Estimated by a model fitted to DFT

1. bixbyite In2O3 in Ia-3, complex of a single Zn atom replacing In and substitutional Cd on the In site at nearest-neighbour separation: ML-predicted HSE06 binding energy for E_F pinned at mid-gap -0.09 eV